| compound | symmetry | case | theory | remark | result |
|---|---|---|---|---|---|
| Zr2Rh6Si | Fm-3m, no. 225 | - | ML-r2SCAN, quasi-harmonic to first order | - | mean linear thermal expansion at 300 K by r2SCAN 8 10⁻⁶/K |
| W | - | isolated Mn impurity | ML-r2SCAN meta-GGA | - | heat of solution from its element 0.6 eV |
| Sb27As26Ca16Se31 glass | - | - | ML-r2SCAN+rVV10 | a learned potential made the glass | density 4.9 g/cm³ |
| 45.7La2O3-26.7Y2O3-27.6TiO2 glass (mol%) | - | - | ML-HSE06 hybrid DFT | a learned potential made the glass | estimated gap with tail states 4.7 eV |